All results below come from a machine-learned surrogate that estimates what the named method would give; none is a calculation or measurement. Some random noise has been added.

For the Niᵢ-Cr_Si associate in zinc blende Si₀.₅Ge₀.₅ (an ordered alloy), we find the ML-HSE binding energy (positive if they attract) (between neutral defects) to be 1.8 eV.
The ML-r2SCAN+rVV10 work of separation for a layer of indium (101) on a substrate of vanadium carbide (001) with C at 2.3 atoms per nm² sandwiched between them (remark: this method has passed no lab check, and failed one on pairs that react) is about 1.16 J/m².
For the strontium (001)/yttrium monosilicide (010) stack with S at an areal density of 9.8 nm^-2 between the layers (remark: this method has passed no lab check, and failed one on pairs that react), the relaxed work of adhesion at the ML-r2SCAN+rVV10 level of theory is 0.6 J/m².
This section concerns the (Co_Si + Pt_Si) complex in diamond cubic Si, whose binding energy of the complex for neutral pair from neutral constituents (positive means attraction) in ML-HSE is 0.5 eV.
Modelling one Ag atom in an interstitial position at the boundary between silicon (100) and a film of erbium arsenide (rock salt) (remark: an idealized interface) with ML-r²SCAN, one finds that the segregation energy (final minus initial energy as the dopant leaves the semiconductor interior for the best interface site) is -3.1 eV.
For a substitutional Mg atom located at the germanium (110)/antimony boundary (remark: an idealized interface), the dopant segregation energy (best interface site relative to the semiconductor interior, negative if the interface is preferred) expected from ML-r²SCAN is about -0.6 eV.
Result for LaRh<sub>3</sub> (relaxed from COD 1539391) on germanium (100) with P on a host lattice site at the interface (remark: an idealized interface), ML-r²SCAN level, interface segregation energy (lowest-energy interface site minus semiconductor bulk site): -1.4 eV.
System: dinickel silicide (210) covered first with a sheet density of 1.3e15 S atoms per cm² and then with iron (110) (remark: not checked against measurements); functional: ML-r²SCAN; work of adhesion (energy per area to part the interface into relaxed surfaces, leaving the impurity where the energy is lower): 0.6 J/m².
With ML-r²SCAN, the relaxed interfacial work of separation for CuAu (101) bonded to cuprous oxide (111) with 12.9 atoms/nm² of Zr in between (remark: not checked against measurements) is about 2.9 J/m².
The entry for a pair made of tantalum at an interstitial site and a barium atom occupying a silicon lattice site in zinc-blende SiGe (#216, alloy with ordered site occupancy) records the ML-HSE binding energy (positive means attraction) for neutral defects as about 2.7 eV.
The ML-r²SCAN impurity-modified work of separation for the gold (111)/ruthenium dioxide (100) boundary decorated with 1 ML of Mn (remark: not checked against measurements) is 2.2 J/m².
Based on ML-r²SCAN, the work of adhesion (energy per area to part the interface into relaxed surfaces, leaving the impurity where the energy is lower) for the chromium (110)/baddeleyite-structured hafnium oxide (-111) stack with Ti at a dose of 1.1e15 cm^-2 between the layers (remark: not checked against measurements) is estimated at 2.3 J/m².
The ML-r²SCAN prediction for the solute segregation energy (energy with the dopant at its preferred interface site less that with it in the semiconductor) of one Co atom in an interstitial position at an interface site in the niobium-germanium (A15)/silicon (100) stack (remark: an idealized interface) is about -1.9 eV.
